Neural-network predictions for real and hypothetical materials (not first-principles results):

[an ML model of a learned potential] a-Sb84Ge16: density = 5.67 g/cm³
[an ML model of a learned potential] a-SiO2-MgO-TiO2 (molar ratio 49:44:7): density = 2.63 g/cm³